Surrogate-model predictions

α-quartz SiO2 [P3221], first-neighbour pair formed by Sr occupying one Si site and the N-on-O substitution; estimated HSE06; binding energy (Fermi level at the conduction band's bottom): -1.85 eV
4H-SiC, N substituting for C directly beside one Se atom in place of a host C atom; surrogate HSE06 (remark: shallow levels aren't counted); transition level above valence band (+3/+1): 1.96 eV
MoS2 [P63/mmc], P(i)^0, bulk 2H; surrogate HSE06; diffusion barrier: 0.84 eV
germanium, complex of the C_i defect and the Pd_Ge substitutional defect at nearest-neighbour separation; ML-predicted HSE06; binding energy (positive if they attract) (between neutral defects): 1.35 eV
Cu2O [Pn-3m], single Na atom replacing Cu paired with the C_i defect at nearest-neighbour distance; ML-estimated HSE06; charge-conserving binding energy for Na_Cu(0) + C_i(0) → Na_Cu–C_i(0): 0.46 eV
beta-Ga2O3 [C2/m], complex of gallium in place of one oxygen atom and substitutional nitrogen on the oxygen sublattice; ML-predicted HSE06; binding energy at E_F = mid-gap: 2.12 eV
bixbyite In2O3 [Ia-3], complex of zinc at an indium site and a vacancy on the indium site; ML-estimated HSE06; association energy for Zn_In(0) + v_In(+1) → Zn_In–v_In(+1): 1.48 eV
diamond, interstitial K with substitutional O on the C site as its nearest neighbour; surrogate HSE06; binding energy (positive if they attract) (O_C(-2) + K_i(+1) → O_C–K_i(-1)): 5.13 eV
wurtzite AlN [P63mc], B on Al's site next to I on N's site; ML-HSE06; fixed-charge binding energy for B_Al(0) + I_N(+2) → B_Al–I_N(+2): 1.39 eV
2H-WSe2, Si substituting for W and one Ge atom in place of a host W atom on neighbouring sites; estimated HSE06; fixed-charge binding energy for Ge_W(-1) + Si_W(-1) → Ge_W–Si_W(-2): -0.04 eV
SiGe, ordered as zinc blende (the real alloy is random), substitutional Mg on the Si site and a single O interstitial on neighbouring sites; surrogate HSE06 (remark: shallow levels aren't counted); energy of the -1/-2 transition above the valence band top: 0.58 eV
diamond cubic Si [Fd-3m], interstitial Na in the first coordination shell of an interstitial Mn atom; surrogate HSE06; binding energy for Mn_i(+1) + Na_i(+1) → Mn_i–Na_i(+2): -0.05 eV
ceria (CeO2) [Fm-3m], substitutional Ce on the O sublattice next to a H_i interstitial; surrogate HSE06; binding energy for all-neutral constituents: 0.76 eV
wurtzite GaN, substitutional Al on the Ga sublattice paired with a Fe interstitial; estimated HSE06; binding energy (positive if they attract) (Al_Ga(0) + Fe_i(+2) → Al_Ga–Fe_i(+2)): 0.04 eV
bulk hexagonal BN, Y_B substitutional defect as a nearest neighbour of a single In atom replacing B; ML-predicted HSE06; complex binding energy, In_B(+1) + Y_B(+1) → In_B–Y_B(+2): 0.68 eV
tetragonal SrTiO3, nearest-neighbor pair of an O_i interstitial and substitutional C on the Ti sublattice; ML-HSE06; binding energy (positive if they attract) (C_Ti(0) + O_i(+1) → C_Ti–O_i(+1)): 0.89 eV
β-Si3N4, Ti substituting for Si immediately neighbouring the Br_N substitutional defect; ML-predicted HSE06; binding energy (positive if they attract) (Br_N(+2) + Ti_Si(0) → Br_N–Ti_Si(+2)): 0.49 eV
Hf0.5Zr0.5O2 in hafnia's polar orthorhombic form, with Hf and Zr in alternate (001) planes, Sb substituting for Zr adjacent to substitutional La on the Zr site; ML-predicted HSE06; binding energy (positive if they attract) (La_Zr(+1) + Sb_Zr(+1) → La_Zr–Sb_Zr(+2)): 0.07 eV
Sc2O3 [Ia-3], interstitial Hf diffusion, bixbyite, charge +2; ML-estimated r2SCAN; activation energy for migration: 2.28 eV
polar orthorhombic HfO2, one Sn atom in place of a host Hf atom as a nearest neighbour of an extra Li atom between lattice sites; ML-HSE06; complex binding energy, Sn_Hf(-2) + Li_i(+1) → Sn_Hf–Li_i(-1): 0.73 eV
WS2 [P63/mmc], interstitial Ba atoms in charge state +2, bulk 2H; surrogate r2SCAN; migration barrier: 1.55 eV
HfSiO4 [I41/amd], one O atom in place of a host Hf atom next to the Al_Hf substitutional defect; estimated HSE06; charge-conserving binding energy for Al_Hf(-1) + O_Hf(-5) → Al_Hf–O_Hf(-6): -0.98 eV
rock-salt MgO, As on O's site next to interstitial Li; estimated HSE06 (remark: shallow levels aren't counted); +4/+3 thermodynamic level (from VBM): 0.66 eV
CuAu-type InGaAs2, Re occupying one In site and Hf on the In sublattice on neighbouring sites, an ordered alloy; surrogate HSE06; binding energy (Fermi level at mid-gap): -0.12 eV
zircon, ZrSiO4, Br on O's site next to N on O's site; estimated HSE06; binding energy (positive if they attract) (between neutral defects): 3.9 eV
ZrN [Fm-3m], Ag migration by the vacancy mechanism, rock-salt, on Zr's site, paired with a vacancy of Zr; ML-r2SCAN; migration barrier: 3.38 eV
InGaZnO4 [P2/m], P on O's site next to Sc on In's site, an ordered alloy; surrogate HSE06; charge-neutral pair binding energy: 0 eV
wurtzite ZnO, mobile interstitial Ru in the +2 charge state; estimated r2SCAN; migration enthalpy: 1.56 eV
zinc-blende InP, F in place of one P atom beside F in place of one P atom; ML-predicted HSE06 (remark: shallow levels aren't counted); location of ε(+2/+1) above the valence band edge: 1.04 eV
hexagonal La2O3, nearest-neighbor pair of an extra, interstitial Na atom and a Mg atom occupying a La site; surrogate HSE06; complex binding energy, Mg_La(-1) + Na_i(0) → Mg_La–Na_i(-1): 0.48 eV
Si2N2O [Cmc21], P_int^+5, orthorhombic; surrogate r2SCAN; migration enthalpy: 2.18 eV
rhombohedral LaAlO3, nearest-neighbor pair of a F_i interstitial and a Zn_La substitution; estimated HSE06; complex binding energy for total charge -2: 0.27 eV